Surrogate-model predictions

Crystal & Theory & Remark & Work of separation [J/m²] \\
\hline
tetragonal ZrAl$_{3}$(101)/tetragonal CuGaSe$_{2}$(101) interface & ML-predicted r2SCAN+rVV10 & this method failed a lab check: work of separation & 1.65 \\
orthorhombic Cr$_{3}$C$_{2}$(001)/CuAu-type NbIr(110) interface & ML-predicted r2SCAN+rVV10 & - & 5.74 \\
I4/mmm In(101) on P63/mcm Y5Si3(0001) & ML-predicted r2SCAN+rVV10 & - & 2.26 \\
tetragonal Ba$_{2}$PbO$_{4}$(001)/cubic AlSb(100) interface & ML-predicted r2SCAN+rVV10 & - & 1.73 \\
Ce(111)/LiAlO$_{2}$(100) stack & ML-predicted r2SCAN+rVV10 & this method failed a lab check: a work of adhesion's change between two substrates & 0.63 \\
I4/mcm V5Si3(100) on P42/mnm MoO2(100) & ML-predicted r2SCAN+rVV10 & - & 3.28 \\
orthorhombic Sr$_{3}$As$_{4}$(010)/cubic GaP(100) interface & ML-predicted r2SCAN+rVV10 & - & 0.98 \\
cubic Ge(100)/tetragonal LaOF(001) interface & ML-predicted r2SCAN+rVV10 & - & 0.89 \\
cubic FeSi(100)/cubic ScNiBi(100) interface & ML-predicted r2SCAN+rVV10 & - & 2.77 \\
trigonal Ag$_{2}$F(01-11)/hexagonal Cr$_{2}$AlC(10-10) interface & ML-predicted r2SCAN+rVV10 & - & 1.78 \\
Pnma PtSi(101) on Pnma IrGe(001) & ML-predicted r2SCAN+rVV10 & - & 2.71 \\
tetragonal Sr$_{2}$ZnN$_{2}$(001)/cubic CuBr(110) interface & ML-predicted r2SCAN+rVV10 & - & 0.88 \\